Learned estimates of DFT results for materials that may not exist:

When the LaTaO4 (001) (P21/c)/DyCl3 (010) (Cmcm) heterointerface is calculated with ML-r2SCAN+rVV10 with HSE06 band edges (remark: 4f levels left out), the valence offset (film less substrate) is 1.41 eV.
When Cu2Ir7Sr3 (space group R-3m) is calculated with ML-r2SCAN meta-GGA, the plasma frequency is 2.90 eV.
When a (211) slab of KNaO6Ru2 (space group P4/mmm) is calculated with ML-r2SCAN meta-GGA, the surface energy is 0.96 J/m2.
When Hg2O4Si (space group Fddd) (at 300 K) is calculated with ML-r2SCAN+rVV10, the isotopically pure lattice thermal conductivity is 3.4 W/(m K).
When the (110) surface of BaGa5O8 (space group F-43m) is calculated with ML-RPBE, the adsorption energy of CO by RPBE is -0.36 eV.
When a (114) slab of As2GaNi5 (space group Immm) is calculated with ML-RPBE, the adsorption energy of C by RPBE is 2.57 eV.
We ran ML-r2SCAN+rVV10 on Pt3Sn (111) in contact with LaInO3 (001) (remark: this method failed a lab check) and found that its work of separation is 1.48 J/m².
When amorphous Au63Si37 at 2.404 g/cm³ is calculated with ML-r2SCAN+rVV10 (remark: a learned potential made the glass), the Young's modulus is 85 GPa.
When Co (0001) in contact with B-terminated MoB2 (0001) is calculated with ML-r2SCAN+rVV10 (remark: this method failed a lab check), the work of separation is 4.18 J/m².
We ran ML-r2SCAN with HSE06's shift on amorphous Zr70Na30 oxide (remark: a learned potential made the glass; this method failed a lab check) and found that its predicted Tauc gap is 5.25 eV.
We ran ML-r2SCAN meta-GGA on manganese aluminium boride (space group I41md) and found that its plasma frequency is 2.44 eV.
When BaCu2Nd2O7 (space group I4/mmm) is calculated with ML-r2SCAN+U, the shear modulus is 84 GPa.
When SrO–Al2O3–MgO–SiO2 glass (36.8 mol% SrO, 14.9 mol% Al2O3, 25.3 mol% MgO, 23 mol% SiO2) is calculated with an ML model of a learned potential, the density is 3.40 g/cm³.
We ran ML-r2SCAN+rVV10 with HSE06 band edges on the CdCl2 (0001) (R-3m)/Bi2OS2 (001) (P4/nmm) heterointerface, lattice match 2 and found that its valence offset (film less substrate) is -3.34 eV.
When Pt (111) in contact with Mo2N (001) is calculated with ML-r2SCAN+rVV10 (remark: this method failed a lab check), the work of separation is 4.00 J/m².
We ran ML-r2SCAN meta-GGA on N3SbTh3 (space group R-3) and found that its predicted band gap is 0.43 eV.